* Bi7Ir2Se2 (Imm2): ML-r²SCAN current spin polarisation P 8 %
* Ni₃MoO₆ (Pmmn, orthorhombic): ML-r²SCAN hole Fröhlich parameter α_h 2.46
* K₂ZrIBr₅ (I4mm, tetragonal): ML-r²SCAN+rVV10 estimated lowest direct bandgap including spin-orbit interaction 2.32 eV
* Ta₂PtC (P6₃/mmc, hexagonal): ML-r²SCAN Debye temperature T_D 330 K
* Ca₂Sr(OH)₆ (P2₁/c, monoclinic): ML-r²SCAN with spin–orbit coupling conduction-band spin splitting 0.0 meV
* YTi₂AuC₄ (C2/c, monoclinic): ML-r²SCAN lowest principal unscreened plasma frequency 2.02 eV
* K₃Nb₃Ni₆CO₃ (Cm, monoclinic): ML-PBEsol Young's modulus (Y) 91 GPa
* Tm2Ru2O7 (Fd-3m), at 300 K: ML-r²SCAN+U frequency ω at which the normalized cumulative κ_L reaches 50% 49.9 cm^-1
* VMn₃Pd₁₂ (P4/mmm, tetragonal): ML-r²SCAN visible light transmittance of a 10 nm film 17.3 %
* RbMnVCl6 (P312): ML-r²SCAN+U+rVV10 density 2.60 g/cm3
* TiCr₂B₂ (I4/mmm, tetragonal): ML-r²SCAN atomic volume 9.66 Å³/atom
* InGaSnO₅ (P2/m, monoclinic): ML-r²SCAN+rVV10 E(VB) − E(VB−1) 0.031 eV
* RaWO4 (I41/a): ML-r²SCAN shifted to the HSE06 gap n(E ⊥ c) at 589 nm 1.89
* PdNbVIr (F4̄3m, cubic): ML-r²SCAN solar absorptivity of the opaque material 36.5 %
* amorphous Ta86Ca14 oxide: ML-r²SCAN with HSE06's shift (remark: a learned potential made the glass; this method failed a lab check) index of refraction at 633 nm 2.062
* SrSnS₂ (Cm, monoclinic): ML-HSE06 birefringence δ 0.604